nickel manganese tin oxide (NiMn2SnO6) (space group P1) | ML-r2SCAN+U and HSE06 | highest infrared-active longitudinal optical mode frequency 682 cm⁻¹
Fe2Ge2O24P6Zr (space group R-3) | ML-r2SCAN+U and HSE06 | highest infrared-active longitudinal optical mode frequency 1279 cm⁻¹
ordered Sc0.75In0.25N (space group Pm-3m) | ML-r2SCAN and HSE06 | highest infrared-active longitudinal optical mode frequency 640 cm⁻¹
Ba2MnO3F (space group P4/nmm) | ML-r2SCAN+U and HSE06 | highest infrared-active longitudinal optical mode frequency 610 cm⁻¹
Al2CdS3Se (space group P1) | ML-r2SCAN | highest infrared-active longitudinal optical mode frequency 496 cm⁻¹
As2S6Tl2Zr (space group P-3) | ML-r2SCAN and r2SCAN+rVV10 | highest infrared-active longitudinal optical mode frequency 409 cm⁻¹
cobalt chromium fluoride (CoCrF6) (space group R-3) | ML-PBEsol+U | highest infrared-active longitudinal optical mode frequency 662 cm⁻¹
Ra2SiS4 (space group Pnma) | ML-r2SCAN and r2SCAN+rVV10 | highest infrared-active longitudinal optical mode frequency 566 cm⁻¹
barium magnesium oxide (BaMg2O3) (space group Immm) | ML-r2SCAN | highest infrared-active longitudinal optical mode frequency 658 cm⁻¹
copper lanthanum tin oxide (CuLa2SnO6) (space group P1) | ML-r2SCAN+U and HSE06 | highest infrared-active longitudinal optical mode frequency 673 cm⁻¹
actinium aluminum chromium oxide (Ac4Al3CrO12) (space group Im-3m) | ML-r2SCAN and PBEsol+U | highest infrared-active longitudinal optical mode frequency 725 cm⁻¹
Na3PaSe4 (space group P2) | ML-r2SCAN and r2SCAN+rVV10 | highest infrared-active longitudinal optical mode frequency 245 cm⁻¹